Machine-learning estimates, not calculations

{"formula": "zinc-blende InP", "case": "P on In's site next to interstitial Cu", "xc": "ML-estimated HSE06", "remark": "shallow levels aren't counted", "location of ε(+3/+1) above the valence band edge [eV]": 0.39}
{"formula": "wurtzite GaN", "sg": "P63mc", "case": "nearest-neighbour configuration of the Li interstitial and a single O atom replacing N", "xc": "estimated HSE06", "remark": "shallow levels aren't counted", "transition level above valence band (+2/0) [eV]": 3.09}
{"formula": "crystalline InGaZnO4, with Ga and Zn ordered in rows", "case": "nearest-neighbour pair of N on the O sublattice and an extra Mn atom between lattice sites", "xc": "ML-estimated HSE06", "remark": "shallow levels aren't counted", "transition level above valence band (+7/+3) [eV]": 0.17}
{"formula": "diamond cubic Si", "sg": "Fd-3m", "case": "Bi_Si-Na_i pair", "xc": "ML-predicted HSE06", "remark": "shallow levels aren't counted", "energy of the +1/0 transition above the valence band top [eV]": 0.95}
{"formula": "3C-SiC", "sg": "F-43m", "case": "first-neighbour pair formed by the C monovacancy and the Pd_C substitutional defect", "xc": "estimated HSE06", "remark": "shallow levels aren't counted", "(+1/0) level measured from the valence band maximum [eV]": 1.25}
{"formula": "θ-Al2O3", "sg": "C2/m", "case": "Mg_Al substitution beside substitutional arsenic on the aluminum sublattice", "xc": "ML-HSE06", "remark": "shallow levels aren't counted", "position of the +1/0 level above the VBM [eV]": 3.69}
{"formula": "monoclinic HfO2", "sg": "P21/c", "case": "La on Hf's site next to interstitial Na", "xc": "ML-estimated HSE06", "remark": "shallow levels aren't counted", "transition level above valence band (0/-2) [eV]": 5.63}
{"formula": "α-quartz SiO2", "case": "S on O's site next to interstitial N", "xc": "ML-estimated HSE06", "remark": "shallow levels aren't counted", "ε(+2/+1) − E_V [eV]": 1.11}
{"formula": "Hf0.5Zr0.5O2 in hafnia's polar orthorhombic form, with Hf and Zr in alternate (001) planes", "case": "Ta on Zr's site next to Ti on Zr's site", "xc": "ML-estimated HSE06", "remark": "shallow levels aren't counted", "location of ε(0/-1) above the valence band edge [eV]": 4.83}
{"formula": "cubic diamond (C)", "case": "Au on C's site next to interstitial Cu", "xc": "ML-predicted HSE06", "remark": "shallow levels aren't counted", "0/-1 thermodynamic level (from VBM) [eV]": 2.53}
{"formula": "wurtzite AlN", "case": "Si on Al's site next to interstitial Mn", "xc": "surrogate HSE06", "remark": "shallow levels aren't counted", "ε(+1/0) above the valence band maximum [eV]": 4.81}
{"formula": "cubic In2O3", "case": "nearest-neighbour pair of an interstitial Mn atom and a single Ga atom replacing In", "xc": "ML-estimated HSE06", "remark": "shallow levels aren't counted", "thermodynamic charge transition level (+2/+1) from the valence band [eV]": 2.01}
{"formula": "beta-Ga2O3", "sg": "C2/m", "case": "nearest-neighbor pair of a Ti_Ga substitution and molybdenum at a gallium site", "xc": "ML-estimated HSE06", "remark": "shallow levels aren't counted", "transition level above valence band (+4/+3) [eV]": 1.04}
{"formula": "monoclinic ZrO2", "sg": "P21/c", "case": "nearest-neighbor pair of I substituting for O and As on the O site", "xc": "ML-estimated HSE06", "remark": "shallow levels aren't counted", "ε(+4/+2) above the valence band maximum [eV]": 2.02}
{"formula": "CaF2", "sg": "Fm-3m", "case": "As on Ca's site next to Sn on Ca's site", "xc": "estimated HSE06", "remark": "shallow levels aren't counted", "ε(-3/-5) − E_V [eV]": 8.92}
{"formula": "C-type Y2O3", "case": "Si on Y's site next to Zn on Y's site", "xc": "ML-predicted HSE06", "remark": "shallow levels aren't counted", "-2/-4 charge-state transition energy above the VBM [eV]": 5.46}
{"formula": "tetragonal SnO", "case": "F at an interstitial site paired with the N-on-O substitution at nearest-neighbour distance", "xc": "ML-predicted HSE06", "remark": "shallow levels aren't counted", "0/-2 level relative to the VBM [eV]": 0.58}
{"formula": "α-quartz GeO2", "sg": "P3121", "case": "complex of substitutional arsenic on the oxygen sublattice and a manganese interstitial", "xc": "estimated HSE06", "remark": "shallow levels aren't counted", "+2/+1 ionization level above the VBM [eV]": 2.03}
{"formula": "fluorite CeO2", "case": "As on Ce's site next to interstitial O", "xc": "ML-HSE06", "remark": "shallow levels aren't counted", "(+3/+1) level measured from the valence band maximum [eV]": 1.01}
{"formula": "anatase TiO2", "sg": "I41/amd", "case": "Si on the O site beside Ca at a Ti site", "xc": "ML-estimated HSE06", "remark": "shallow levels aren't counted", "position of the 0/-1 level above the VBM [eV]": 3.28}
{"formula": "rhombohedral LaAlO3", "sg": "R-3c", "case": "substitutional Ta on the La site as a nearest neighbour of Be occupying one Al site", "xc": "ML-estimated HSE06", "remark": "shallow levels aren't counted", "ε(+2/+1) referenced to the valence band edge [eV]": 0.48}
{"formula": "MgO", "sg": "Fm-3m", "case": "Se_O-V_O complex", "xc": "ML-estimated HSE06", "remark": "shallow levels aren't counted", "energy of the +3/+2 transition above the valence band top [eV]": 0.34}
{"formula": "zinc-blende SiGe", "sg": "F-43m", "case": "substitutional Sn on the Ge site as a nearest neighbour of a vacancy on the Si sublattice, an ordered alloy", "xc": "ML-estimated HSE06", "remark": "shallow levels aren't counted", "transition level above valence band (-1/-2) [eV]": 0.81}
{"formula": "Si2N2O", "sg": "Cmc21", "case": "nearest-neighbor pair of Lu in place of one Si atom and Ga replacing a Si atom", "xc": "estimated HSE06", "remark": "shallow levels aren't counted", "transition level above valence band (-1/-2) [eV]": 2.35}